- Fe (100) [Im3̄m]/SrS₂ (100) [I4/mcm] contact: ML-r2SCAN+rVV10 with HSE06 band edges (remark: this method failed a lab check) p-type Schottky barrier height 0.85 eV
- In (101) [I4/mmm]/CoSb₃ (110) [Im3̄] contact: ML-r2SCAN+rVV10 with HSE06 band edges (remark: this method failed a lab check) p-type Schottky barrier height 0.10 eV
- Mo (111) [Im3̄m]/ZrS₂ (0001) [P3̄m1] contact: ML-r2SCAN+rVV10 with HSE06 band edges (remark: this method failed a lab check) p-type Schottky barrier height 1.45 eV
- LaTe (100) [Fm3̄m]/HfZrO₄ (110) [P1̄] [baddeleyite (110)] contact: ML-r2SCAN+rVV10 with HSE06 band edges (remark: this method failed a lab check) p-type Schottky barrier height 4.67 eV
- PdCoO₂ (0001) [R3̄m]/LaGaO₃ (110) [Pnma] contact: ML-r2SCAN+rVV10 with HSE06 band edges (remark: this method failed a lab check) p-type Schottky barrier height 2.80 eV
- Zr₂Si (211) [I4/mcm]/CaCrO₄ (110) [I4₁/amd] contact: ML-r2SCAN+rVV10 with HSE06 band edges (remark: this method failed a lab check) p-type Schottky barrier height 3.38 eV
- VN (100) [Fm3̄m]/RbDyO₂ (101̄4) [R3̄m] contact: ML-r2SCAN+rVV10 with HSE06 band edges (remark: this method failed a lab check; 4f levels left out) p-type Schottky barrier height 3.30 eV
- Ti₅Si₄ (001) [P4₁2₁2]/Si₂N₂O (110) [Cmc2₁] contact: ML-r2SCAN+rVV10 with HSE06 band edges (remark: this method failed a lab check) p-type Schottky barrier height 3.11 eV
- TiSi (001) [Pnma]/HfS₃ (001) [P2₁/m] contact: ML-r2SCAN+rVV10 with HSE06 band edges (remark: this method failed a lab check) p-type Schottky barrier height 1.77 eV
- Ti₂InN (0001) [P6₃/mmc]/AgGaTe₂ (101) [I4̄2d] contact: ML-r2SCAN+rVV10 with HSE06 band edges (remark: this method failed a lab check) p-type Schottky barrier height 0.56 eV
- W₂C (101) [Pbcn]/CaSnO₃ (001) [Pnma] contact: ML-r2SCAN+rVV10 with HSE06 band edges (remark: this method failed a lab check) p-type Schottky barrier height 3.78 eV
- Au (100) [Fm3̄m]/B₆O (101̄1) [R3̄m] contact, lattice match 2: ML-r2SCAN+rVV10 with HSE06 band edges (remark: this method failed a lab check) p-type Schottky barrier height 1.16 eV